Compound	Method	Remark	n-type barrier height [eV]
film of cubic Ca(111) on cubic SrSe(100)	ML-r²SCAN+rVV10 with HSE06 band edges	this method failed a lab check	0.12